Output of a DFT surrogate for materials that may not exist.

Q: What does ML-DFT-r2SCAN give for amorphous Co62B31W7 (remark: a learned potential made the glass)?
A: The energy of formation is 0.0 eV atom⁻¹.